Estimated by a model fitted to DFT

crystal, functional, remark, ideal work of separation [J/m²]
P-31c Ti6O(10-10) on P6422 TaSi2(10-11), surrogate r2SCAN+rVV10, -, 4.73
fcc Pt (110) on tetragonal Ti2N (110), surrogate r2SCAN+rVV10, -, 6.75
pyroxene-type BiGaO3 (100) on tetragonal K2PdCl4 (001), surrogate r2SCAN+rVV10, -, 0.39
rhombohedral Fe2O3 (10-11) on hexagonal ZnO (10-10), surrogate r2SCAN+rVV10, -, 1.43
cubic AlP (100) on cubic GaAs (100), surrogate r2SCAN+rVV10, -, 2.3
cubic Ir (100) on tetragonal Sr2Nb5O9 (001), surrogate r2SCAN+rVV10, -, 2.58
F-43m AlAs(110) on Pnma CaTiO3(001), surrogate r2SCAN+rVV10, -, 1.66
B27-TiB (001) on tetragonal CaO2 (001), surrogate r2SCAN+rVV10, this method failed a lab check: work of separation, 7.71
P4/mmm FePt(001) on Fm-3m K2Te(111), surrogate r2SCAN+rVV10, this method failed a lab check: work of separation, 0.8
tetragonal MnIr (110) on α-Pt2Si (101), surrogate r2SCAN+rVV10, -, 3.7
P3121 Te(10-10) on I-42d AgInSe2(110), surrogate r2SCAN+rVV10, -, 0.4
MoSi2 (101)–Rh (111) interface, surrogate r2SCAN+rVV10, "this method has passed no lab check, and failed one on pairs that react", 4.68
tetragonal Ba2CaWO6 (101) on orthorhombic ScAlN2 (100) [wurtzite (11-20)], surrogate r2SCAN+rVV10, -, 1.73
tetragonal CuMnAs (100) on hexagonal C (0001), surrogate r2SCAN+rVV10, -, 0.37
cubic Laves phase YPt2 (110) on orthorhombic MoO3 (100), surrogate r2SCAN+rVV10, this method failed a lab check: work of separation, 2.31
cubic TiC (100) on β-TeO3 (12-32), surrogate r2SCAN+rVV10, this method failed a lab check: work of separation, 2.66
Pm-3n V3Si(110) on P21/c Ca3WO6(10-1), surrogate r2SCAN+rVV10, this method failed a lab check: work of separation, 2.56
P-3m1 PtSe2(0001) on Fm-3m TaC(100), surrogate r2SCAN+rVV10, -, 1.06
hexagonal ScTe (10-10) on trigonal La2O3 (01-11), surrogate r2SCAN+rVV10, this method failed a lab check: work of separation, 0.83
R-3m Bi4Se3(0001) on P42/mnm MoO2(101), surrogate r2SCAN+rVV10, -, 0.75
monoclinic TaSb2 (10-1) on hexagonal CuScO2 (10-10), surrogate r2SCAN+rVV10, this method failed a lab check: work of separation, 0.67
hexagonal Pt2B (10-10) on hexagonal NbSe2 (0001), surrogate r2SCAN+rVV10, -, 1.24
cubic ZnSe (100) on PbFCl-type NdSF (001), surrogate r2SCAN+rVV10, -, 0.87
tetragonal Ta2Se (001) on tetragonal TiGa3 (001), surrogate r2SCAN+rVV10, -, 1.13
tetragonal Ti5Te4 (110) on B2 ErMg (110), surrogate r2SCAN+rVV10, -, 1.54
hexagonal Nb2AlC (10-10) on hexagonal Sc2O2S (0001), surrogate r2SCAN+rVV10, this method failed a lab check: work of separation, 1.08
fcc Rh (111) on orthorhombic RuB2 (100), surrogate r2SCAN+rVV10, -, 4.65
PbFCl-type BaHBr (001) on trigonal CaMg2As2 (0001), surrogate r2SCAN+rVV10, -, 0.23
tetragonal FePt (001) on orthorhombic BiInO3 (100), surrogate r2SCAN+rVV10, this method failed a lab check: work of separation, 2.53
P63mc GaN(11-20) on P42/mbc SeO2(100), surrogate r2SCAN+rVV10, -, 0.6
cubic HfN (100) on CsCl-type PrCd (110), surrogate r2SCAN+rVV10, -, 1.9
rhombohedral PdCoO2 (01-15) on orthorhombic NiSi (011), surrogate r2SCAN+rVV10, -, 3.35